Estimates, from a fitted model

Columns: ML-estimated rigidity modulus [GPa]; ML-estimated formation enthalpy [eV/atom]
Al3NiBiO7: 68, -2.6
P0.85As0.15: 22, -0.03
CsAgN2O6: 6.8, -0.66
Na2Ni1.48Co0.52TeO6: 47, -1.5
Na3Co4Ge2IO9: 30, -1.7
CrCo2B4: 160, -0.35
MnSiAg2 (Fm-3m): 31, 0.00
Eu2Os4O11: 73, -1.8
NaSi3BiO8: 36, -2.6
Mn3Al2(TiO4)3: 80, -3.0
Co6OsW6: 130, -0.05
PtP: 58, -0.57
Ce4Ga20Fe11: 54, -0.37
GdSnPt: 53, -1.1
Li5IO6: 50, -1.8
ScB2C2: 110, -0.54
Sc2H4CO6: 23, -2.2
As10NiY2 (I4/mmm): 44, -0.51
Ce2CaGa2O7: 59, -3.2
LuP0.96V0.04O4: 70, -3.3
Zn0.592Cu0.148Fe0.18Mg0.08Al1.99O4: 100, -3.0
Cs3Fe2Pb2F13: 14, -2.7
HfN4Sr4: 35, -1.1
Mg3Sc1.4925Pb0.4975Y0.001Te0.009: 33, -0.26
GeOs (P213): 74, -0.09
LiTi6Si2RuC4: 110, -0.79
V5Ge1.5Si1.5: 100, -0.53
Ho0.9Ca0.1MnO3: 76, -3.0
Cs0.9K0.1H7O4: 9, -1.2
Ca2MgSb2: 25, -1.0
Ti10Si7: 100, -0.8
MgB9O: 150, -0.63